These calculated values have been blurred a little, so none is exact

With approximate HSE06, we obtain for C on O's site next to Sr on Hf's site in monoclinic HfO2 (space group P21/c) a trap depth E<sub>c</sub> − E<sub>t</sub> (2−/3−) of 1.72 eV.